At the ML-hybrid DFT (HSE06) level, Cl incorporated on the O sublattice (ClO) in zircon-type LaPO4 (remark: further charges may be stable) shows a transition level ε(+1/0) measured from the VBM of 4.48 eV.

At the ML-r2SCAN with HSE06 band edges level, Bi incorporated on the Si sublattice (BiSi) in L21 Fe2TiSi (remark: further charges may be stable) shows a transition level ε(+1/0) measured from the VBM of 1.83 eV.